Task: estimate the ML-r²SCAN result for a BaSr2(BO3)2(10-1) slab in No. 12.
Answer: surface energy 0.6 J m⁻²

Task: estimate the ML-r²SCAN result for a La2Sc15SbTe12(103) slab in No. 107.
Answer: surface energy 0.7 J m⁻²